Ge₂MoO₅ (P-42m); ML-HSE06; high-frequency dielectric constant: 4.1
Mg₈Sn₄Bi₃AuO₂₄ (P1); ML-HSE06; high-frequency dielectric constant: 4.4
BMg₄O₈H₃ (R3m); ML-r2SCAN; high-frequency dielectric constant: 2.6
KTlTa₂O₇ (Imma); ML-r2SCAN; ε∞ (r2SCAN): 5.0
Ca3GaAs3 (Pnma); ML-r2SCAN; high-frequency dielectric constant: 9
CuGaMoO5 (Cmm2); ML-r2SCAN+U; high-frequency dielectric constant: 6.4
TlNa2AuO2 (R3m); ML-HSE06; high-frequency dielectric constant: 4.8
ScTl₂CON (R-3m); ML-HSE06; high-frequency dielectric constant: 9
Li₂Ta₄O₁₁ (P3m1); ML-HSE06; high-frequency dielectric constant: 4.3
CaAl₁₂Ge₄O₂₇ (P-3); ML-HSE06; high-frequency dielectric constant: 3.2
K4Ru2SCl10 (I4/mmm); ML-r2SCAN and r2SCAN+rVV10; high-frequency dielectric constant: 4.5
ZnAl₆GeP₈ (Pmn2₁); ML-r2SCAN and r2SCAN+rVV10; high-frequency dielectric constant: 8
Ba2PaIrO6 (Fm-3m); ML-r2SCAN; high-frequency dielectric constant: 5.7
KTiSO4(AsO4) (P3); ML-r2SCAN; ε∞ (r2SCAN): 3.0
Ra₃TeO₅ (P4₁); ML-r2SCAN; ε∞ (r2SCAN): 4.0
BaSr2H12N6 (P21/c); ML-HSE06; high-frequency dielectric constant: 2.9
Ca₃(BO₃)P (P6₃/mmc); ML-r2SCAN; high-frequency dielectric constant: 4.5
Ba₃Co₂TiO₉ (Cm); ML-r2SCAN+U and HSE06; high-frequency dielectric constant: 5.7
SrAmCuFeO₅ (P4mm); ML-HSE06; high-frequency dielectric constant: 5.0
SrLaSnSbO7 (Cc); ML-r2SCAN0; high-frequency dielectric constant: 3.6
BaSr₂SnS₄ (Cm); ML-r2SCAN and r2SCAN+rVV10; high-frequency dielectric constant: 5.7
PrTmO₃ (Pnma); ML-HSE06; high-frequency dielectric constant: 4.0
Tl₂SrAs₂O₇ (C2); ML-r2SCAN; high-frequency dielectric constant: 3.5
NaCaMnBiO₆ (P1); ML-HSE06; high-frequency dielectric constant: 4.9